ML-r2SCAN+rVV10 predicts that YSn2Sb in P4/mmm has an estimated band gap of 0.0 eV.
ML-r2SCAN+rVV10 predicts that monolayer PdSe2 on Cu(100) has a rigid work of separation of 2.0 J/m^2.